Machine-learning estimates, not calculations

Task: estimate the ML-estimated r²SCAN+rVV10 result for IrGe (001) on HfGe2 (010).
Answer: work of separation per unit area 2.9 J/m^2

Q: What does ML-estimated r²SCAN+rVV10 give for P-3m1 Sb2Te(0001) on P-3m1 ZrS2(0001) (remark: this method failed a lab check: work of separation)?
A: The work of separation per unit area is 0.3 J/m^2.

Task: estimate the ML-estimated r²SCAN+rVV10 result for CrSBr (001) on InN (10-10).
Answer: work of separation per unit area 0.3 J/m^2

Q: What does ML-estimated r²SCAN+rVV10 give for TaN (10-10) (P-6m2) on Ni3S2 (10-11)?
A: The work of separation per unit area is 1.2 J/m^2.

Q: What does ML-estimated r²SCAN+rVV10 give for P6/mmm CoSn(0001) on P-3m1 ZrTe2(0001)?
A: The work of separation per unit area is 1 J/m^2.

Q: What does ML-estimated r²SCAN+rVV10 give for Ti (10-10) on δ-NbN (100)?
A: The work of separation per unit area is 3.8 J/m^2.

Task: estimate the ML-estimated r²SCAN+rVV10 result for Im-3m Ir3Ge7(100) on P-6m2 TaN(10-10).
Answer: work of separation per unit area 1.8 J/m^2

Q: What does ML-estimated r²SCAN+rVV10 give for Ni2Ge (001) on FeP2 (010) (remark: this method failed a lab check: work of separation)?
A: The work of separation per unit area is 3.4 J/m^2.

Q: What does ML-estimated r²SCAN+rVV10 give for cubic La (110) on BaBiO3 (10-1) (remark: this method failed a lab check: work of separation)?
A: The work of separation per unit area is 4 J/m^2.

Q: What does ML-estimated r²SCAN+rVV10 give for Sc2C (10-10) on ScAl3 (111)?
A: The work of separation per unit area is 1.9 J/m^2.

Q: What does ML-estimated r²SCAN+rVV10 give for an Au (111) coating on niobium monoxide-structured NbO (110) (remark: this method has passed no lab check, and failed one on pairs that react)?
A: The interface separation energy is 2.5 J/m^2.

Task: estimate the ML-estimated r²SCAN+rVV10 result for ZnSe (110) on HfS3 (001).
Answer: work of separation per unit area 0.2 J/m^2